Zr2CoAl2Ga (Cmcm), (131) surface; ML-r2SCAN; electron work function 4.12 eV
BaFe2CoSi2B(103) (I4/mmm, tetragonal); ML-r2SCAN; electron work function 3.48 eV
ScV2N(101) (P4/nmm, tetragonal); ML-r2SCAN; electron work function 3.40 eV
UOs3Te(221) (Pm-3m, cubic); ML-r2SCAN; electron work function 3.94 eV